Estimates from a network trained on simulations for real and hypothetical materials (not calculations).

Ca2Zn3Al (Fmmm) was studied in ML-r²SCAN, where its volume-normalized absorption cross section of a small nanosphere in water (400–700 nm) equals 36.7 μm²/μm³.

Pt7Mn2Sn (Immm) was studied in ML-r²SCAN, where its volume-normalized absorption cross section of a small nanosphere in water (400–700 nm) equals 12.7 μm²/μm³.

intermetallic PdAuGa (Cmcm) was studied in ML-r²SCAN, where its volume-normalized absorption cross section of a small nanosphere in water (400–700 nm) equals 23.4 μm²/μm³.

Within ML-r²SCAN, the iron cobalt boride FeCoB8 (Im-3m) is found to have a volume-normalized absorption cross section of a small nanosphere in water (400–700 nm) of 12.3 μm²/μm³.

the chromium cobalt boride Cr2CoB2 (Immm) was studied in ML-r²SCAN, where its volume-normalized absorption cross section of a small nanosphere in water (400–700 nm) equals 11.7 μm²/μm³.

Within ML-r²SCAN, the barium gallium telluride BaGaTe2 (Cmcm) is found to have a volume-normalized absorption cross section of a small nanosphere in water (400–700 nm) of 8.44 μm²/μm³.

the iron tin silicide Fe3SnSi (P4/nmm) was studied in ML-r²SCAN, where its volume-normalized absorption cross section of a small nanosphere in water (400–700 nm) equals 15.6 μm²/μm³.

CaMg2P5 (I4/mmm) was studied in ML-r²SCAN, where its volume-normalized absorption cross section of a small nanosphere in water (400–700 nm) equals 12.7 μm²/μm³.